Machine-learning estimates, not calculations

P4/mmm MnAl(001) on P42/mnm TiO2(101) by ML-r2SCAN+rVV10 (remark: this method failed a lab check: work of separation) -> work of separation 1.98 J/m²
Pt2Ge3(100) (Pnma)/CdSnAs2(101) (I-42d) by ML-r2SCAN+rVV10 (remark: this method failed a lab check: work of separation) -> work of separation 1.74 J/m²
CsS(101) (Immm)/AlSb(110) (F-43m) by ML-r2SCAN+rVV10 -> work of separation 0.64 J/m²
Pnma Ru2Si(010) on Pm-3m AuZn(100) by ML-r2SCAN+rVV10 -> work of separation 3.21 J/m²
Mo(100) (Im-3m)/BaSnF6(11-20) (R-3) by ML-r2SCAN+rVV10 (remark: this method failed a lab check: work of separation) -> work of separation 1.23 J/m²
TaGe2(0001) (P6222)/HfS2(0001) (P-3m1) by ML-r2SCAN+rVV10 (remark: this method failed a lab check: work of separation) -> work of separation 0.76 J/m²
ThNi2(10-11) (P6/mmm)/Zr5Te4(110) (I4/m) by ML-r2SCAN+rVV10 -> work of separation 1.66 J/m²
Cu3VSe4(100) (P-43m)/CuCl(100) (F-43m) by ML-r2SCAN+rVV10 -> work of separation 0.82 J/m²
Fm-3m ThSe(100) on P4/mmm CuAu(101) by ML-r2SCAN+rVV10 -> work of separation 2.03 J/m²
InGaP2(100) (P-4m2) [zincblende (110)]/AlInP2(112) (P-4m2) [zincblende (110)] by ML-r2SCAN+rVV10 -> work of separation 1.95 J/m²
Ti8C5(01-12) (R-3m)/DyH2(111) (Fm-3m) by ML-r2SCAN+rVV10 -> work of separation 2.09 J/m²
RuIn3(101) (P42/mnm)/LiZnP(110) (F-43m) by ML-r2SCAN+rVV10 -> work of separation 1.21 J/m²